Within ML-HSE06 with spin–orbit coupling, the interface of CdS1−xTex (x = 0.3125) with ZnxCd1−xS (x = 0.5) grown on Ge(110) (remark: this method failed a lab check) is found to have a conduction band discontinuity ΔE_c (positive if higher in Zn0.5Cd0.5S) of 0.26 eV.

P-6m2 TaN(11-20) on Fd-3m ZnGa2O4(110) was studied in ML-r2SCAN+rVV10 (remark: this method failed a lab check), where its work of separation W_sep equals 3.04 J m⁻².

Within ML-r²SCAN, monoclinic H2IS2Sc (space group P2_1/m, no. 11) is found to have a CBM effective mass of 1.37 m0.

cubic CdSe(110)/Y3TaO7(010) was studied in ML-r2SCAN+rVV10 with HSE06 band edges, where its valence band discontinuity ΔE_v (positive if higher in CdSe) equals 1.16 eV.